Estimated by a model fitted to DFT

NbC(110) (rock salt type)–Pb(001) interface by estimated r2SCAN+rVV10 (remark: this method has passed no lab check, and failed one on pairs that react) => work of separation 1.86 J/m²
I4/mcm KN3(001) on Fm-3m NaBr(100) by estimated r2SCAN+rVV10 => work of separation 0.32 J/m²
P63mc BeO(11-20) on I213 Hg3S2Cl2(100) by estimated r2SCAN+rVV10 => work of separation 0.42 J/m²
I4/mmm TaNi2(001) on I4/mmm Mn2Au(001) by estimated r2SCAN+rVV10 => work of separation 3.72 J/m²
scheelite-type SrZnF₄(001) with a cubic TmMg(100) overlayer by estimated r2SCAN+rVV10 (remark: this method failed a lab check: work of separation) => work of separation 2.53 J/m²
P-3m1 Sm2O2S(01-11) on Fd-3m Si(100) by estimated r2SCAN+rVV10 => work of separation 1.33 J/m²
cubic MgPd(100) with a face-centered cubic Rh(110) overlayer by estimated r2SCAN+rVV10 => work of separation 3.35 J/m²
B2 ThTe(110) with a rhombohedral PdCoO₂(0001) overlayer by estimated r2SCAN+rVV10 => work of separation 4.89 J/m²
Pd-terminated PdCoO₂(0001) (delafossite type)–Sr(111) interface by estimated r2SCAN+rVV10 (remark: this method has passed no lab check, and failed one on pairs that react) => work of separation 2.93 J/m²
Pnma PtSi(100) on P63/mmc WB2(0001) by estimated r2SCAN+rVV10 => work of separation 4.33 J/m²
tetragonal TaAs(103) with a cubic LaCd(110) overlayer by estimated r2SCAN+rVV10 => work of separation 2.1 J/m²
body-centered cubic V(100) with a tetragonal Nb₄N₅(100) overlayer by estimated r2SCAN+rVV10 => work of separation 4.81 J/m²